Estimates for ideal, clean interfaces

We ran estimated r2SCAN+rVV10 on P63/mmc Tm(10-10) on Pnma Ru2Si(010) and found that its ideal work of separation is 3.99 J/m2.
When P-3m1 CaI2(0001) with a P-3c1 Mg4Ta2O9(0001) overlayer is calculated with estimated r2SCAN+rVV10, the ideal work of separation is 0.27 J/m2.
We ran estimated r2SCAN+rVV10 on P63/mmc Li3As(0001) on Fd-3m Si(111) and found that its ideal work of separation is 1.21 J/m2.
When Pm-3m Fe4N(100) with a C2/m TaTe2(20-1) overlayer is calculated with estimated r2SCAN+rVV10, the ideal work of separation is 1.68 J/m2.
When P63/mmc Hf(0001) on R-3m Pt3Te4(0001) is calculated with estimated r2SCAN+rVV10, the ideal work of separation is 2.25 J/m2.
We ran estimated r2SCAN+rVV10 on Pm-3m CuAu3(110) on P213 ZrOS(110) (remark: this method failed a lab check: work of separation) and found that its ideal work of separation is 1.28 J/m2.
When Pm-3m Na3OCl(110) with a P4_2/mnm ZnF2(110) overlayer is calculated with estimated r2SCAN+rVV10, the ideal work of separation is 0.69 J/m2.
We ran estimated r2SCAN+rVV10 on P4_2/mnm V8N(100) with a P6/mmm MgB2(10-10) overlayer and found that its ideal work of separation is 6.24 J/m2.
When P3_121 GaPO4(10-12) with a P6_3/mcm Zr5Si3(10-10) overlayer is calculated with estimated r2SCAN+rVV10 (remark: this method failed a lab check: work of separation), the ideal work of separation is 2.85 J/m2.
We ran estimated r2SCAN+rVV10 on P6_3mc PbI2(0001) [4H polytype] with a Pm-3n V3Sn(111) overlayer (remark: this method failed a lab check: work of separation) and found that its ideal work of separation is 0.87 J/m2.
We ran estimated r2SCAN+rVV10 on R-3c Zr3O(10-11) with a C2/m Nb6C5(11-1) overlayer and found that its ideal work of separation is 4.02 J/m2.
When P6_3mc GaN(10-10) with a R-3m Bi2Te2S(0001) overlayer is calculated with estimated r2SCAN+rVV10, the ideal work of separation is 0.42 J/m2.
We ran estimated r2SCAN+rVV10 on C2/m MgV2O6(001) with a Pnma GeS(100) overlayer and found that its ideal work of separation is 0.31 J/m2.
When Fm-3m Pb(111) with a Pm-3m Ni3Ge(110) overlayer is calculated with estimated r2SCAN+rVV10, the ideal work of separation is 2.77 J/m2.
We ran estimated r2SCAN+rVV10 on the interface between Li(110) and SrVO3(110) (remark: this method has passed no lab check, and failed one on pairs that react) and found that its ideal work of separation is 1.77 J/m2.
We ran estimated r2SCAN+rVV10 on P4_2/mnm SnO2(100) with a Fm-3m HfN(100) overlayer (remark: this method failed a lab check: work of separation) and found that its ideal work of separation is 3.51 J/m2.
When P-62m SrAs(10-10) with a Cmce Ga(111) overlayer is calculated with estimated r2SCAN+rVV10 (remark: this method failed a lab check: work of separation), the ideal work of separation is 1.39 J/m2.
We ran estimated r2SCAN+rVV10 on the interface between Pt(001) and NaTaO3(001) (remark: this method failed a lab check: a work of adhesion's change between two substrates) and found that its ideal work of separation is 1.14 J/m2.
We ran estimated r2SCAN+rVV10 on I-42m Cu2HgSiTe4(001) on I4/mmm SnF4(001) and found that its ideal work of separation is 0.22 J/m2.
We ran estimated r2SCAN+rVV10 on C2/m TaSb2(001) on Fm-3m K2S(111) (remark: this method failed a lab check: work of separation) and found that its ideal work of separation is 0.42 J/m2.
We ran estimated r2SCAN+rVV10 on Ta(110) on Ta-ended Ta2AlC(0001) (211 MAX structure) (remark: this method has passed no lab check, and failed one on pairs that react) and found that its ideal work of separation is 5.68 J/m2.
We ran estimated r2SCAN+rVV10 on Pnma CaZrO3(010) with a P-6m2 WC(10-10) overlayer (remark: this method failed a lab check: work of separation) and found that its ideal work of separation is 1.42 J/m2.
We ran estimated r2SCAN+rVV10 on I4_1/a CaMoO4(001) with a Fd-3m LaRu2(100) overlayer (remark: this method failed a lab check: work of separation) and found that its ideal work of separation is 1.56 J/m2.
We ran estimated r2SCAN+rVV10 on Pnma NiSi(011) with a P4_2/mnm TaO2(100) overlayer and found that its ideal work of separation is 1.42 J/m2.